Estimates for ideal, clean interfaces

the orthorhombic SrCaGe(001)/monoclinic InTaO4(010) interface was studied in ML-r2SCAN+rVV10, where its work of interfacial separation equals 1.62 J/m^2.

Within ML-r2SCAN+rVV10, the CsCl-type TlCl(110)/rhombohedral Bi2Te2S(0001) interface is found to have a work of interfacial separation of 0.3 J/m^2.

the bcc Cr(111)/orthorhombic SrCaGe(001) interface was studied in ML-r2SCAN+rVV10 (remark: this method failed a lab check: work of separation), where its work of interfacial separation equals 1.61 J/m^2.

Within ML-r2SCAN+rVV10, the hexagonal Zr(0001)/tetragonal Ti4O5(101) interface is found to have a work of interfacial separation of 3.28 J/m^2.

the orthorhombic Ru2Si(001)/marcasite-type NiSb2(010) interface was studied in ML-r2SCAN+rVV10, where its work of interfacial separation equals 2.89 J/m^2.

the hexagonal Zr5Al3C(10-10)/cubic Pd3Sn(110) interface was studied in ML-r2SCAN+rVV10, where its work of interfacial separation equals 3.85 J/m^2.

the L12 HfIr3(100)/tetragonal InGaP2(112) [zincblende (110)] interface was studied in ML-r2SCAN+rVV10 (remark: this method failed a lab check: work of separation), where its work of interfacial separation equals 3.94 J/m^2.

Within ML-r2SCAN+rVV10, Na(110) on top of GeO2(101) (rutile structure) (remark: this method failed a lab check: a work of adhesion's change between two substrates) is found to have a work of separation (WoS) of 2.66 J/m^2.

Within ML-r2SCAN+rVV10, I4/mmm WSi2(001) on P-6m2 MoP(0001) is found to have a work of interfacial separation of 5.15 J/m^2.

Within ML-r2SCAN+rVV10, the C15 NdMg2(111)/cubic C(111) interface (remark: this method failed a lab check: work of separation) is found to have a work of interfacial separation of 3.91 J/m^2.

Within ML-r2SCAN+rVV10, the fcc Pd(111)/cubic Nb3Al2C(110) interface is found to have a work of interfacial separation of 4.62 J/m^2.

the cubic ScAl3(111)/trigonal Ti2O(10-10) interface was studied in ML-r2SCAN+rVV10, where its work of interfacial separation equals 3.82 J/m^2.